All results below come from a machine-learned surrogate that estimates what the named method would give; none is a calculation or measurement. Some random noise has been added.

Within estimated r2SCAN, the film-substrate work of separation (including relaxation, with the impurity remaining on the surface where it is more stable) for B-ended TiB2(0001) (aluminium diboride structure) covered first with 8.8 B atoms per square nanometre and then with Li(110) (remark: not checked against measurements) comes to 2.8 J/m2.
For reference, the estimated r2SCAN relaxed adhesion energy (work per area to split the interface, minimized over which surface keeps the impurity) for Ru(0001) on B-ended aluminium diboride-type ScB2(11-21) with F impurities at 8.0e14 cm⁻² between them (remark: not checked against measurements) is 0.1 J/m2.
In estimated r2SCAN, the work of separation (relaxed, with the impurity staying on whichever surface gives the lower energy) associated with the W(110)/SiO2(0001) (quartz structure) interface after the addition of 3.6e14 Cl atoms per square centimetre (remark: not checked against measurements) is about 0.0 J/m2.
If you need the work of separation (relaxed separated slabs minus the joined interface, per unit area, with the impurity on its preferred side) for a layer of Pt(111) on a substrate of corundum-type Al2O3(11-20) with a sheet density of 1.1e15 C atoms per cm² sandwiched between them (remark: not checked against measurements), estimated r2SCAN gives 0.2 J/m².
The estimated r2SCAN+rVV10 prediction for the work of separation of Cr(110) on CrB-type NbB(111) with a sheet density of 4.9e14 Mn atoms per cm² trapped beneath the film (remark: this method has passed no lab check, and failed one on pairs that react) is 4.2 J/m².
The estimated r2SCAN+rVV10 data give the interfacial work of separation for the Mo(110)/bixbyite-type Sc2O3(110) interface with 13.2 atoms of S per square nanometre (remark: this method failed a lab check: a work of adhesion's change between two substrates) as about 0.6 J/m2.
With exchange and correlation described by estimated r2SCAN, the relaxed adhesion energy (work per area to split the interface, minimized over which surface keeps the impurity) for an interface holding a sheet density of 3.0e14 C atoms per cm² between Mo(110) and Hf-ended SrHfO3(101) (orthorhombic perovskite structure) (remark: not checked against measurements) is about 1.22 J/m².
The work of separation after relaxation that estimated r2SCAN+rVV10 assigns to Ni(111) on ZrN(110) (rock salt structure) with 9.0 F atoms per square nanometre between them (remark: this method has passed no lab check, and failed one on pairs that react) is about 0.64 J/m².
Estimated r2SCAN+rVV10 relaxed work of separation (impurity left on the energetically preferred surface) for the interface between Bi(0001) and Pd2Si(0001) (Fe2P structure) containing 4.2 atoms/nm² of H (remark: this method has passed no lab check, and failed one on pairs that react): 0.8 J/m2.
At the estimated r2SCAN+rVV10 level, the relaxed work of separation (cost per unit area of detaching the film, with the impurity on the more favourable face) for the Ir(111)/V-ended VB2(0001) (aluminium diboride structure) junction incorporating F at a dose of 3.7e14 cm^-2 (remark: this method has passed no lab check, and failed one on pairs that react) is 3.1 J/m2.
The entry for SrO(001) (rock salt structure) covered first with 13.6 atoms of O per square nanometre and then with Ag(111) (remark: not checked against measurements) records the estimated r2SCAN relaxed work of separation as 1.01 J/m2.
The table lists the estimated r2SCAN impurity-modified work of separation for Rh(001) on orthorhombic perovskite-type LaScO3(100) with O at a coverage of 0.58 ML between them (remark: not checked against measurements) as 1.2 J/m².
